Surrogate-model predictions

[ML-predicted HSE06 hybrid DFT] beta-Si3N4 [P63/m], S on N's site next to Sr on Si's site: complex binding energy for S_{N}[+] + Sr_{Si}[+] -> (S_{N}–Sr_{Si})[2+] (isolated defects minus complex) = 0.92 eV
[surrogate HSE06 hybrid DFT] tetragonal strontium titanium trioxide, nearest-neighbor Mo_{Ti}–W_{Sr} pair: complex binding energy for Mo_{Ti}[2+] + W_{Sr}[4+] -> (Mo_{Ti}–W_{Sr})[6+] (isolated defects minus complex) = -0.1 eV
[ML-HSE06 hybrid DFT] diamond cubic Si [Fd-3m], As on Si's site next to Na on Si's site: complex binding energy for As_{Si}[+] + Na_{Si}[0] -> (As_{Si}–Na_{Si})[+] (isolated defects minus complex) = 0.83 eV
[estimated HSE06 hybrid DFT] aluminium arsenide (AlAs), nearest-neighbor B_{Al}–Sr_{Al} pair: complex binding energy for B_{Al}[0] + Sr_{Al}[0] -> (B_{Al}–Sr_{Al})[0] (isolated defects minus complex) = 0.54 eV
[ML-estimated HSE06 hybrid DFT] ferroelectric orthorhombic hafnium(IV) oxide, nearest-neighbor P_{Hf}–H_{i} pair (remark: shallow levels aren't counted): (2+/0) level relative to the valence band maximum = 3.41 eV
[ML-predicted HSE06 hybrid DFT] alpha-quartz SiO2 [P3221], Mg on Si's site next to interstitial C: complex binding energy for neutral pair from neutral constituents (isolated defects minus complex) = 5.39 eV
[estimated r2SCAN meta-GGA] cubic carborundum (SiC) [F-43m], diffusion of the K_{Si}-V_{Si} complex, 3C, charge state -2: migration barrier = 3.99 eV
[ML-HSE06 hybrid DFT] β-gallium sesquioxide [C2/m], nearest-neighbor Cu_{Ga}–Fe_{Ga} pair: complex binding energy for EF = Ev + Eg/2 (isolated defects minus complex) = 0.21 eV
[estimated HSE06 hybrid DFT] monoclinic ordered Hf0.5Zr0.5O2 [Pc], nearest-neighbor Sr_{Hf}–Mn_{i} pair, ordered alloy phase: complex binding energy for neutral pair from neutral constituents (isolated defects minus complex) = 5.09 eV
[ML-predicted HSE06 hybrid DFT] c-diindium trioxide, nearest-neighbor Li_{In}–Zn_{In} pair (remark: shallow levels aren't counted): (-/2-) level relative to the valence band maximum = 1.78 eV
[estimated HSE06 hybrid DFT] α-Al2O3 [R-3c], Mg on Al's site next to Mn on Al's site: complex binding energy for Mg_{Al}[-] + Mn_{Al}[-] -> (Mg_{Al}–Mn_{Al})[2-] (isolated defects minus complex) = -0.49 eV
[estimated HSE06 hybrid DFT] TiO2 [I41/amd], Ge migration by the interstitial mechanism, anatase, charge 0: migration barrier = 1.05 eV
[estimated HSE06 hybrid DFT] tungstenite (tungsten(IV) sulfide) [P63/mmc], nearest-neighbor In_{W}–Si_{W} pair: complex binding energy for p-type limit, EF = Ev (isolated defects minus complex) = 0.26 eV
[estimated HSE06 hybrid DFT] zinc monoselenide (ZnSe), nearest-neighbor O_{Se}–Re_{Zn} pair: complex binding energy for O_{Se}[0] + Re_{Zn}[0] -> (O_{Se}–Re_{Zn})[0] (isolated defects minus complex) = 0.31 eV
[ML-estimated HSE06 hybrid DFT] gallium mononitride (GaN), diffusion of the As_{N}-V_{N} complex, charge state +3: migration barrier = 3.3 eV
[estimated HSE06 hybrid DFT] rutile tin(IV) oxide [P42/mnm], nearest-neighbor F_{O}–Hf_{Sn} pair: complex binding energy for F_{O}[+] + Hf_{Sn}[0] -> (F_{O}–Hf_{Sn})[+] (isolated defects minus complex) = 0.15 eV
[ML-predicted HSE06 hybrid DFT] aluminium nitride (AlN), nearest-neighbor As_{N}–Ga_{Al} pair: complex binding energy for p-type limit, EF = Ev (isolated defects minus complex) = 0.4 eV
[ML-HSE06 hybrid DFT] CaF2 [Fm-3m], Sn on Ca's site next to interstitial Li: complex binding energy for n-type limit, EF = Ec (isolated defects minus complex) = 1.24 eV
[ML-r2SCAN meta-GGA] monoclinic zirconium(IV) oxide (ZrO2) [P21/c], Ta_{i} migration, monoclinic, charge state +3: migration barrier = 2.37 eV
[ML-HSE06 hybrid DFT] cubic boron monoarsenide (BAs) [F-43m], Mn_{i} migration, zinc-blende, charge state 0: migration barrier = 1.79 eV
[estimated HSE06 hybrid DFT] 2H-moly disulfide [P63/mmc], nearest-neighbor Ge_{Mo}–Se_{S} pair (remark: shallow levels aren't counted): (0/-) level relative to the valence band maximum = 0.26 eV
[estimated HSE06 hybrid DFT] cubic Y2O3 [Ia-3], interstitial Cl next to interstitial Li: complex binding energy for Cl_{i}[-] + Li_{i}[-] -> (Cl_{i}–Li_{i})[2-] (isolated defects minus complex) = 0.12 eV
[ML-estimated HSE06 hybrid DFT] indium monophosphide (InP), nearest-neighbor Al_{In}–H_{i} pair: complex binding energy for neutral pair from neutral constituents (isolated defects minus complex) = 0.15 eV
[ML-HSE06 hybrid DFT] gallium monophosphide (GaP), Mn_{i} migration, charge state +1: migration barrier = 0.58 eV